Surrogate-model predictions for possibly hypothetical materials (not calculations):

At the ML-DFT-r2SCAN level, Cr$_{16}$Co$_2$B$_2$Mo$_4$Ru (space group I$\bar{4}$2m, no. 121) shows a cohesive energy including spin-orbit coupling of 4.16 eV atom⁻¹.

At the ML-DFT-r2SCAN level, SrNbRh2 (space group P4/mmm) shows a cohesive energy including spin-orbit coupling of 5.05 eV atom⁻¹.

At the ML-DFT-r2SCAN level, RhAu$_3$ (space group I4/mmm, no. 139) shows a cohesive energy including spin-orbit coupling of 3.95 eV atom⁻¹.

At the ML-DFT-r2SCAN level, FMoFeP2 (space group I-4m2) shows a cohesive energy including spin-orbit coupling of 4.54 eV atom⁻¹.

At the ML-DFT-r2SCAN level, Li$_4$AlSc$_3$S$_8$ (space group R$\bar{3}$m, no. 166) shows a cohesive energy including spin-orbit coupling of 4.69 eV atom⁻¹.

According to ML-DFT-r2SCAN, MgSc$_8$Al$_{16}$Ni$_4$Au$_3$ (space group P$\bar{6}$m2, no. 187) has a cohesive energy including spin-orbit coupling of 4.36 eV atom⁻¹.

According to ML-DFT-r2SCAN, Mo$_5$Bi$_3$ (space group Pnma, no. 62) has a cohesive energy including spin-orbit coupling of 4.02 eV atom⁻¹.

At the ML-DFT-r2SCAN level, W$_2$Rh$_3$Ir$_3$ (space group P$\bar{6}$m2, no. 187) shows a cohesive energy including spin-orbit coupling of 6.61 eV atom⁻¹.

At the ML-DFT-r2SCAN level, Ti$_3$Pt$_4$Bi$_2$ (space group C2/m, no. 12) shows a cohesive energy including spin-orbit coupling of 4.88 eV atom⁻¹.

At the ML-r2SCAN+rVV10 level, Li$_4$In$_6$Se$_{11}$ (space group C2/m, no. 12) shows a cohesive energy including spin-orbit coupling of 3.29 eV atom⁻¹.

At the ML-DFT-r2SCAN level, CaSrTaTe$_6$ (space group P$\bar{3}$1c, no. 163) shows a cohesive energy including spin-orbit coupling of 3.53 eV atom⁻¹.

At the ML-DFT-r2SCAN level, Pt2CuSe3 (space group P-3m1) shows a cohesive energy including spin-orbit coupling of 3.91 eV atom⁻¹.

At the ML-r2SCAN+rVV10 level, Rb2Al2Si3GeTe10 (space group P-3m1) shows a cohesive energy including spin-orbit coupling of 3.21 eV atom⁻¹.

At the ML-DFT-r2SCAN level, Rh$_5$Cu$_4$Zn (space group P4/mmm, no. 123) shows a cohesive energy including spin-orbit coupling of 4.34 eV atom⁻¹.

At the ML-DFT-r2SCAN level, In$_2$Ga$_4$Sb$_2$IrPt$_8$ (space group P$\bar{3}$m1, no. 164) shows a cohesive energy including spin-orbit coupling of 4.51 eV atom⁻¹.

According to ML-r2SCAN+rVV10, Ni2ZnSn2 (space group R3m) has a cohesive energy including spin-orbit coupling of 3.67 eV atom⁻¹.